Learned estimates of DFT results for materials that may not exist (not first-principles results).

With ML-r²SCAN, we obtain for a dilute Mn solute in Hf (space group P6/mmm) an enthalpy of solution from the pure element of 0.48 eV.
With ML-r²SCAN, we obtain for an isolated Sr solute atom in face-centered cubic elemental silver an enthalpy of solution from the pure element of 0.23 eV.
With ML-r2SCAN+rVV10, we obtain for a dilute Ge solute in Ru (space group R-3m) an enthalpy of solution from the pure element of 0.11 eV.
Calculations on an isolated Y solute atom in cubic nickel (Ni) (space group Fm-3m, #225) with ML-r²SCAN yield an enthalpy of solution from the pure element of 0.74 eV.
Calculations on an isolated Sc solute atom in body-centered cubic wolfram with ML-r²SCAN yield an enthalpy of solution from the pure element of 0.17 eV.
With ML-r²SCAN, we obtain for an isolated Hf solute atom in tetragonal elemental selenium (Se) (space group I4/mmm, #139) an enthalpy of solution from the pure element of -3.07 eV.
Calculations on an isolated Sn solute atom in cubic tantalum metal (Ta) (space group Im-3m, #229) with ML-r²SCAN yield an enthalpy of solution from the pure element of -0.36 eV.
With ML-r²SCAN, we obtain for an isolated As solute atom in cubic metallic rhodium (Rh) (space group Fm-3m, #225) an enthalpy of solution from the pure element of -0.21 eV.